film of a-Hf₀.₇Ga₀.₃O₁.₈₅ on SiGe
functional: ML-r2SCAN with hybrid band edges, after melting in r2SCAN
remark: this method failed a lab check
conduction band offset ΔE_c (positive if lower in SiGe): 1.65 eV

film of a-Zr₀.₈Sm₀.₂O₁.₉ on GaN
functional: ML-r2SCAN with hybrid band edges
remark: a learned potential made the glass; this method failed a lab check; 4f levels left out
conduction band offset ΔE_c (positive if lower in GaN): 1.37 eV

amorphous Zr0.8Ta0.2O2.1 on monolayer WS2
functional: ML-r2SCAN with hybrid band edges
remark: a learned potential made the glass; this method failed a lab check
conduction band offset ΔE_c (positive if lower in WS₂): 1.22 eV

amorphous Si0.9Dy0.1O1.95 on GaN
functional: ML-r2SCAN with hybrid band edges
remark: a learned potential made the glass; this method failed a lab check; 4f levels left out
conduction band offset ΔE_c (positive if lower in GaN): 3.78 eV